Neither calculated nor measured, every value below is a machine-learned model's estimate of what the named method would find. Some random noise has been added.

Modelling the F interstitial where Pt2Si meets Si(110) (remark: an idealized interface) with ML-r2SCAN, one finds that the interfacial segregation energy (energy at the preferred interface site, taking the semiconductor interior as zero) is -0.7 eV.
[ML-HSE06] The complex binding energy (sum of the two neutral formation energies minus that of the neutral pair) for an added Zr atom on top of the layer directly beside substitutional Ni on the W site in monolayer WSe2 is 4.6 eV.
The ML-HSE06 data give the binding energy (energy released when two neutral defects form a neutral pair) for Br at a site normally held by O directly beside one Cu atom in an interstitial position in wurtzite ZnO as about -0.3 eV.
Estimated binding energy (cost of moving the two defects far apart, all species neutral) for one Cl atom in an interstitial position directly beside one Li atom in place of a host Sr atom in tetragonal SrTiO3 (ML-HSE06): about 2.6 eV.
Question: For a substitutional As atom next to an extra Ru atom between lattice sites in silicon, what is the neutral-pair binding energy (positive when the pair is more stable than its separate neutral parts) in ML-HSE06? Answer: 0.48 eV.
At the ML-r2SCAN level, the segregation energy (negative when the best interface site is more stable than a site inside the semiconductor) for the Zn-on-Ge substitution placed at the ZrSi-on-Ge(001) interface (remark: an idealized interface) is -1.6 eV.
When the Fe interstitial and Nb at an interstitial site in adjacent positions in the α-quartz SiO2 lattice is treated with ML-HSE06, the binding energy (cost of moving the two defects far apart, all species neutral) is 2.38 eV.
ML-HSE06 puts the binding energy (energy released when two neutral defects form a neutral pair) for Pd occupying one Si site and Co occupying one Ge site in adjacent positions in the SiGe (F-43m) lattice at about 0.5 eV.
The ML-HSE06 functional places the binding energy (energy released when two neutral defects form a neutral pair) for substitutional Ag on the Ge site in the first coordination shell of a single La atom replacing Si in SiGe, ordered as zinc blende (the real alloy is random) at 1.72 eV.
We consider one Ti atom in an interstitial position where Hf3Si2 meets Ge(111) (remark: an idealized interface), for which the ML-r2SCAN interface segregation energy (lowest-energy interface site minus semiconductor bulk site) is -3.2 eV.
Note on the 1NN complex of N substituting for O with the Al_i defect in rhombohedral LaAlO3: binding energy (separated minus paired, all defects neutral) with ML-HSE06 is 4.5 eV.
